Values estimated by a neural network for known or invented materials (not first-principles results):

Co-Pt-Ga compound Co2PtGa2 [I4/mmm] / ML-r2SCAN+rVV10 / estimated electronic band gap: 0.00 eV
Ca-Ti-Au-Sn compound CaTiAu2Sn2 [I-42d], (1 1 0) face / ML-r2SCAN / surface energy per unit area: 1.20 J/m²